TiN on Si(111), with segregated Ag by ML-r2SCAN => energy per unit interface area 1.70 J m⁻²
Bi11Cr16P11Se10 (space group C2) by ML-r2SCAN => E_form -0.40 eV atom⁻¹
Cu9Mg2CaH3 (space group Pm-3m) by ML-r2SCAN => elastic shear modulus 39.7 GPa
sodium tantalate/Sr0.5Pb0.5TiO3 interface, (001) orientation, at the in-plane lattice constant of SrTiO3 by an ML model of a dielectric-dependent hybrid+SOC (remark: this method failed a lab check) => conduction band offset E_c(second layer) − E_c(first layer) -0.46 eV
rhombohedral Bi2Te2S(0001)/cubic cesium bromide (110) interface by ML-r2SCAN+rVV10 with HSE06 band edges => valence band offset E_v(film) − E_v(substrate) 1.04 eV
GaSb/In0.25Al0.375Ga0.375As0.0625Sb0.9375 on InAs(001) by ML-HSE06+SOC (remark: this method failed a lab check) => conduction band offset E_c(second layer) − E_c(first layer) 0.20 eV
Heusler Co2FeSi(100)/hexagonal silicon nitride (10-10) Schottky contact by ML-r2SCAN+rVV10 with HSE06 band edges (remark: this method failed a lab check) => Schottky barrier height for electrons 3.66 eV
InZn2AsN4 (space group I-42m) by ML-HSE06 => estimated E_g 1.97 eV
CaIn2P2 (space group P63/mmc), Zn on P's site, in the growth that favours it most by ML-r2SCAN with HSE06 band edges (remark: further charges may be stable) => formation energy ΔE_f with the Fermi level at the center of the bandgap 1.28 eV
Mg2SeS (space group R-3m), (01-12) surface, from the bulk band edges by ML-r2SCAN+rVV10 => E_vac − E_VBM 6.04 eV
ordered Y3SiSe0.5S1.5(100) (space group C2/m) by ML-PBEsol => E_surf 0.74 J m⁻²
InPO4 (space group Cmcm), neutral P vacancy, P-rich by ML-r2SCAN+U => defect formation enthalpy ΔH_f 12.95 eV
ScAgTeS (space group C2/m) by ML-DD-r2SCANH with spin-orbit coupling => estimated E_g 1.20 eV
cubic potassium chloride (110)/cubic barium oxide (100) interface by ML-r2SCAN+rVV10 with HSE06 band edges => valence band offset E_v(film) − E_v(substrate) -2.64 eV
melt-quenched amorphous Se0.74Te0.15As0.11 by ML-r2SCAN+rVV10 (remark: a learned potential made the glass) => formation energy per atom 0.08 eV atom⁻¹
amorphous Ti87Ni8Pb5 oxide by ML-r2SCAN+rVV10 (remark: a learned potential made the glass) => E 115 GPa